Surrogate-model predictions

compound  symmetry  system  method  result
GaAs  -  vacancy-mediated Nb_Ga (V_Ga partner) in charge state -1, zinc-blende  ML-r2SCAN  migration barrier 2.01 eV
GaP  F-43m  N migration by the vacancy mechanism, zinc-blende, on P's site, paired with a vacancy of P, charge +1  ML-predicted r2SCAN  migration barrier 2.74 eV
4H-SiC  -  Sc on Si moving with a neighbouring V_Si carrying total charge -2  ML-predicted r2SCAN  migration barrier 3.6 eV
AlAs  F-43m  F_As + V_As complex with charge +3, zinc-blende  ML-predicted HSE06  migration energy 2.44 eV
Y2O3  -  P atom at an interstitial site carrying total charge -1, bixbyite  ML-r2SCAN  long-range migration barrier 1.31 eV
Si  Fd-3m  In migration by the interstitial mechanism, diamond-cubic, charge -1  ML-estimated HSE06  diffusion barrier 1.15 eV
HfSiO4  I41/amd  diffusing Te interstitials [0], zircon-type  estimated HSE06  activation energy for migration 0.43 eV
anatase TiO2  -  Ca_Ti with a neighbouring V_Ti, q = -6  ML-HSE06  energy barrier for diffusion (excluding formation) 2.18 eV
Ga2O3  C2/m  molybdenum migration by the vacancy mechanism, β-phase, on Ga's site, paired with a vacancy of Ga, charge 0  estimated r2SCAN  diffusion barrier 2.79 eV
θ-Al2O3  -  0 state of O-site Te with an adjacent O vacancy  ML-estimated HSE06  diffusion barrier 4.49 eV
YF3  Pnma  interstitial Pd, q = +2, orthorhombic  ML-predicted r2SCAN  diffusion barrier 1.82 eV
LiTaO3  R3c  Ga on interstitial sites, q = +3, rhombohedral  ML-r2SCAN  migration barrier 1.93 eV
MgO  -  interstitial As atoms, q = +5, rock-salt  ML-predicted r2SCAN  migration barrier 3.11 eV
CaF2  Fm-3m  migration of interstitial S, fluorite-type, charge -2  estimated HSE06  diffusion barrier 1.06 eV
WSe2  P63/mmc  migration of interstitial As, bulk 2H, charge +3  ML-predicted r2SCAN  migration enthalpy 1.44 eV
BN  -  +2 state of the Pd interstitial, hexagonal  estimated r2SCAN  diffusion barrier 0.39 eV